Estimates for ideal, clean interfaces

crystal; functional; remark; ideal work of separation (W_sep) [J m⁻²]
hexagonal Hf5Al3N (0001) with a hexagonal Ti2InN (0001) overlayer; estimated r2SCAN+rVV10; -; 4.35
cubic FeCo (110) with a hexagonal NbB2 (10-11) overlayer; estimated r2SCAN+rVV10; -; 4.01
hexagonal Hf (0001) with a TiSi2 (010) (Fddd) overlayer; estimated r2SCAN+rVV10; -; 3.83
I4/m Nb5Se4(100) on Cmcm TaB(010); estimated r2SCAN+rVV10; -; 2.22
tetragonal BaZrN2 (001) with a hexagonal InN (11-20) overlayer; estimated r2SCAN+rVV10; -; 1.91
tetragonal AlGaAs2 (100) [zincblende (110)] with a cubic YPt3 (111) overlayer; estimated r2SCAN+rVV10; this method failed a lab check: work of separation; 2.18
P6/mmm ZrB2(0001) on Pm-3m TmAu(111); estimated r2SCAN+rVV10; -; 3.49
rock-salt CdO (100) with a trigonal GeO2 (10-11) overlayer; estimated r2SCAN+rVV10; -; 2.02
cubic RbCl (110) with an orthorhombic SrZrO3 (001) overlayer; estimated r2SCAN+rVV10; -; 0.55
rosiaite-type PbSb2O6 (10-12) with a monoclinic YTaO4 (001) overlayer; estimated r2SCAN+rVV10; -; 1.52
orthorhombic CaBr2 (010) with a fcc Pt (110) overlayer; estimated r2SCAN+rVV10; this method failed a lab check: work of separation; 0.92
cubic InSb (110) with an orthorhombic YF3 (111) overlayer; estimated r2SCAN+rVV10; -; 0.48
monoclinic Cu2GeSe3 (010) with a cubic AlP (110) overlayer; estimated r2SCAN+rVV10; -; 1.75
P2/c GdTaO4(010) on I41/a SrZnF4(112); estimated r2SCAN+rVV10; -; 1.48
hexagonal MoTe2 (0001) with a cubic TiRu (111) overlayer; estimated r2SCAN+rVV10; this method failed a lab check: work of separation; 1.66
hexagonal La10Si8O3 (10-10) with a cubic LaMg (111) overlayer; estimated r2SCAN+rVV10; -; 1.99